At the ML-DFT (r2SCAN) level, Nb₄SiSnPRh (P6̄m2, No. 187) shows an average interband ε₂ between 800 and 2500 nm of 40.
According to ML-DFT (r2SCAN), PdAu6Al2 (C2/m) has an average interband ε₂ between 800 and 2500 nm of 37.
According to ML-DFT (r2SCAN), PtCuLa₂ (Amm2, No. 38) has an average interband ε₂ between 800 and 2500 nm of 32.
According to ML-DFT (r2SCAN), FeHf₃Ge₃ (C2/m, No. 12) has an average interband ε₂ between 800 and 2500 nm of 34.
According to ML-DFT (r2SCAN), NiAlLa (P3̄, No. 147) has an average interband ε₂ between 800 and 2500 nm of 37.
According to ML-DFT (r2SCAN), Pt₂IrPr (P4/nmm, No. 129) has an average interband ε₂ between 800 and 2500 nm of 43.
According to ML-DFT (r2SCAN), Fe2TaAl (P21/m) has an average interband ε₂ between 800 and 2500 nm of 32.
According to ML-DFT (r2SCAN), Au₂PdBe₂MnZr₃ (R3̄, No. 148) has an average interband ε₂ between 800 and 2500 nm of 41.
At the ML-DFT (r2SCAN) level, Ga₂Rh₄TiSc (P4/mmm, No. 123) shows an average interband ε₂ between 800 and 2500 nm of 21.
According to ML-DFT (r2SCAN), LaMg2Ga6 (Fmmm) has an average interband ε₂ between 800 and 2500 nm of 50.
At the ML-r²SCAN+rVV10 level, La2TeAs (Pmmn) shows an average interband ε₂ between 800 and 2500 nm of 4.
At the ML-DFT (r2SCAN) level, GaCu₂Mg₄ (R3̄m, No. 166) shows an average interband ε₂ between 800 and 2500 nm of 44.
According to ML-DFT (r2SCAN), In₂Nb₃CrC₂ (P3m1, No. 156) has an average interband ε₂ between 800 and 2500 nm of 30.
According to ML-DFT (r2SCAN), SnAgFeZn₃V (P4/mmm, No. 123) has an average interband ε₂ between 800 and 2500 nm of 35.
According to ML-DFT (r2SCAN), Sn₄Y (I4/m, No. 87) has an average interband ε₂ between 800 and 2500 nm of 71.
According to ML-DFT (r2SCAN), IrGa₂Sc₃ (Cmmm, No. 65) has an average interband ε₂ between 800 and 2500 nm of 31.